Al<sub>2</sub>O<sub>3</sub>–La<sub>2</sub>O<sub>3</sub>–SrO glass (79 mol% Al<sub>2</sub>O<sub>3</sub>, 11.4 mol% La<sub>2</sub>O<sub>3</sub>, 9.5 mol% SrO) was studied in ML-r²SCAN (remark: a learned potential made the glass), where its ε(0) equals 11.
Within ML-r²SCAN, a film of crystalline WZrC<sub>2</sub> on a-HfO<sub>2</sub> (remark: a learned potential made the glass; this method failed a lab check) is found to have an eWF of 4.0 eV.
Au (001)/KBr (001) (rock salt structure) was studied in ML-r²SCAN+rVV10 with HSE06 band edges, where its n-type barrier height equals 2.9 eV.
Within ML-r²SCAN+rVV10, orthorhombic BaCl<sub>2</sub> (001)/tetragonal TaBO<sub>4</sub> (110) (remark: this method failed a lab check) is found to have a work of separation of 0.4 J/m^2.
Bi<sub>0.7</sub>Ba<sub>0.3</sub>O<sub>0.42</sub>N<sub>0.62</sub> glass was studied in ML-r²SCAN+rVV10 (remark: a learned potential made the glass), where its density equals 6.8 g/cc.
Within ML-r²SCAN+rVV10, bilayer YTe2Se (remark: this method failed a lab check) is found to have a work of separation of 0.39 J/m^2.
BaScSnWO<sub>5</sub>N [Cm] was studied in ML-HSE06, where its estimated band gap equals 2.8 eV.
Li2V3In2IrO14 [P4mm] was studied in ML-r²SCAN+rVV10, where its estimated band gap equals 0.7 eV.
Within ML-r²SCAN with HSE06 band edges, the Ba<sub>Rb</sub> defect in Rb<sub>13</sub>Ag<sub>2</sub>P<sub>5</sub> [Cmcm] (in the growth regime where the defect forms most readily) (remark: further charges may be stable) is found to have a midgap formation energy of 0.2 eV.
Within ML-r²SCAN, Tm2O2(ZrN2) [P-3m1] is found to have an ε<sub>s</sub> of 28.
Within ML-r²SCAN+rVV10, amorphous Ga59Al33Hf8 oxide (remark: a learned potential made the glass) is found to have a density of 5.1 g/cc.
the orthorhombic Cr<sub>3</sub>C<sub>2</sub> (001)/rhombohedral KLuS<sub>2</sub> (0001) contact was studied in ML-r²SCAN+rVV10 with HSE06 band edges (remark: this method failed a lab check), where its n-type barrier height equals 3.0 eV.